Values estimated by a neural network for known or invented materials (not simulated directly)

We ran ML-r2SCAN+rVV10 with HSE06 band edges on P-3m1 SrMg2Sb2(0001) on P63/mmc BN(0001) and found that its hole barrier from SrMg2Sb2 into BN is 3.25 eV.